Estimates, from a fitted model

# ML-estimated melting point [kelvins]; ML-estimated volume per atom [Å³]; ML-estimated highest phonon frequency [THz]; ML-estimated bulk modulus [GPa]
Cs3SmBr6: 1054, 43.3, 5.07, 12.6
CaSi5: 1173, 19.39, 14.1, 82
Hf2SiF12: 814, 13.33, 24.7, 54
Li2SeBr6: 621, 27.0, 8.84, 16.8
InCo2: 1281, 13.66, 7.35, 142
AlZn2Cu3: 1115, 13.06, 9.06, 117
Li2Ag: 649, 16.79, 10.8, 30.7
cubic Tm0.9024Eu0.0576Te (Fm-3m, No. 225): 2001, 28.7, 4.83, 60
KSiNO: 1511, 13.78, 33.2, 83
In4Ag6S9: 1126, 22.0, 9.92, 56
K2Ge3Bi12Se25: 957, 27.9, 6.71, 37.2
hexagonal Mg2Sc (P6_3/mmc, No. 194): 1180, 23.2, 8.41, 51
cubic Cs3CeBr6 (Fm-3m, No. 225): 1002, 44.2, 4.91, 13.5
RbAs2: 939, 33.4, 8.69, 16.7
Ba2CdF6: 1372, 16.42, 12.7, 58
K3PrBr6: 914, 36.3, 5.50, 14.1
magnesium germanium phosphide (MgGeP2): 1318, 21.9, 12.1, 71
Rb4Te3Pt2S13: 837, 27.0, 12.4, 21.6
BiAsF8: 508, 14.88, 22.3, 24.4
Sb2Se2.44S0.56: 834, 26.5, 8.08, 29.7
NdPO3: 1596, 13.44, 27.9, 105
TbV2: 1458, 19.18, 8.10, 82
Mn2Si: 1528, 11.91, 12.5, 153
Sm2Br3: 1226, 31.8, 5.64, 24.5
Ga0.17Al0.83TlO2: 1316, 15.82, 25.0, 71
Mg3PCl3: 1247, 21.2, 10.4, 44.6
NaCdCl3: 697, 24.2, 7.67, 24.0
fluorine (F): 78.0, 15.15, 33.2, 4.01
RbGaO2: 1670, 16.41, 22.2, 74
Rb2NaCaAl2F11: 1085, 14.10, 19.8, 45.9
rhombohedral SrGa2SiS6 (R3, No. 146): 1286, 22.0, 16.4, 45.3
Sm3Tl5: 1352, 26.9, 3.72, 55